Estimated by a model fitted to DFT

{"compound": "alpha-quartz SiO2", "space_group": "P3221", "system": "N on O's site next to interstitial Fe", "method": "ML-HSE06", "remark": "shallow levels aren't counted", "transition level above valence band (+2/+1) [eV]": 0.59}
{"compound": "monoclinic ZrO2", "system": "pair made of carbon at the zirconium position and tin at the zirconium position", "method": "ML-estimated HSE06", "remark": "shallow levels aren't counted", "transition level above valence band (0/-2) [eV]": 3.92}